Estimates from a network trained on simulations for materials that may not exist.

| compound | symmetry | method | remark | result |
|---|---|---|---|---|
| Cs₂US₄ | I4/mmm, tetragonal | ML-DD-r²SCANH with spin-orbit coupling | - | estimated E_gap 1.62 eV |
| YSn9Ge3SbTe2S19 | Cc | ML-r²SCAN+rVV10 | without LO-TO splitting | highest-frequency Γ mode without LO–TO splitting 379 cm-1 |